Wherever a method is named below, the value is a machine-learned estimate of what it would give, not a calculation or measurement. Some random noise has been added.

If estimated r²SCAN is used for Hf(0001) on polar orthorhombic hafnia-type ZrO2(210) with 0.50 ML of C where the two meet (remark: not checked against measurements), the resulting work of separation (relaxed, with the impurity staying on whichever surface gives the lower energy) is 1.5 J/m².
We report the estimated r²SCAN relaxed separation work for Rh(111) on BeAl2O4(100) with 7.3 atoms of B per square nanometre where the two meet (remark: not checked against measurements) as about 2.1 J/m².
The work of separation obtained with estimated r²SCAN for Ni2Si(100) covered first with B at 5.2 atoms per nm² and then with Ta(110) (remark: not checked against measurements) is about 4.27 J/m².
The work of adhesion (energy per area to part the interface into relaxed surfaces, leaving the impurity where the energy is lower) that estimated r²SCAN+rVV10 assigns to an interface holding 0.92 ML of H between In(101) and MoN(0001) (remark: this method has passed no lab check, and failed one on pairs that react) is 0.8 J/m².
The estimated r²SCAN relaxed separation work (lower of the values for leaving the impurity on the film or on the substrate) for the Ti(0001)/ZnF2(100) stack with a sheet density of 1.1e15 P atoms per cm² between the layers (remark: not checked against measurements) is 0.61 J/m².
